| formula | theory | remark | work of separation [J/m²] |
|---|---|---|---|
| double-layer HfI2 | ML-r2SCAN+rVV10 | this method failed a lab check | 0.257 |
| double-layer Ta2CrS6 | ML-r2SCAN+rVV10 | this method failed a lab check | 0.335 |
| double-layer VTe3 | ML-r2SCAN+rVV10 | this method failed a lab check | 0.378 |
| bilayer YBiTe3 | ML-r2SCAN+rVV10 | this method failed a lab check | 0.272 |
| double-layer FeI2 | ML-r2SCAN+rVV10 | this method failed a lab check | 0.216 |
| double-layer AgNH3Br | ML-r2SCAN+rVV10 | this method failed a lab check | 0.325 |
| bilayer NbO2 | ML-r2SCAN+rVV10 | this method failed a lab check | 0.411 |
| bilayer PbO | ML-r2SCAN+rVV10 | this method failed a lab check | 0.352 |
| double-layer TiNBr | ML-r2SCAN+rVV10 | this method failed a lab check | 0.245 |
| double-layer Sr2BiO3Br | ML-r2SCAN+rVV10 | this method failed a lab check | 0.319 |
| bilayer SrBr2O4 | ML-r2SCAN+rVV10 | this method failed a lab check | 0.370 |
| double-layer TaFe2Ni2 | ML-r2SCAN+rVV10 | this method failed a lab check | 0.388 |
| double-layer MgPTe3 | ML-r2SCAN+rVV10 | this method failed a lab check | 0.247 |
| double-layer WSe2 | ML-r2SCAN+rVV10 | this method failed a lab check | 0.350 |
| double-layer SrCo2S4 | ML-r2SCAN+rVV10 | this method failed a lab check | 0.430 |
| double-layer CaBr2 | ML-r2SCAN+rVV10 | this method failed a lab check | 0.173 |
| bilayer CrSnS3 | ML-r2SCAN+rVV10 | this method failed a lab check | 0.327 |
| double-layer Ta2MoS6 | ML-r2SCAN+rVV10 | this method failed a lab check | 0.368 |
| double-layer CdGa2Te4 | ML-r2SCAN+rVV10 | this method failed a lab check | 0.266 |
| bilayer Ca2CuO2Br2 | ML-r2SCAN+rVV10 | this method failed a lab check | 0.274 |
| double-layer YCI | ML-r2SCAN+rVV10 | this method failed a lab check | 0.238 |
| bilayer NiAl2S4 | ML-r2SCAN+rVV10 | this method failed a lab check | 0.273 |
| double-layer NbPd2Se3 | ML-r2SCAN+rVV10 | this method failed a lab check | 0.380 |
| bilayer VPS3 | ML-r2SCAN+rVV10 | this method failed a lab check | 0.264 |
| double-layer NaVCl6 | ML-r2SCAN+rVV10 | this method failed a lab check | 0.236 |
| double-layer CrOBr | ML-r2SCAN+rVV10 | this method failed a lab check | 0.251 |
| CuBiP2Se6 bilayer (space group No. 148) | ML-r2SCAN+rVV10 | this method failed a lab check | 0.271 |
| bilayer MoCd2Se4 | ML-r2SCAN+rVV10 | this method failed a lab check | 0.326 |
| bilayer ReAg2Br6 | ML-r2SCAN+rVV10 | this method failed a lab check | 0.241 |
| double-layer CuS2Br | ML-r2SCAN+rVV10 | this method failed a lab check | 0.271 |
| double-layer VOBr2 | ML-r2SCAN+rVV10 | this method failed a lab check | 0.235 |
| double-layer BiOI | ML-r2SCAN+rVV10 | this method failed a lab check | 0.270 |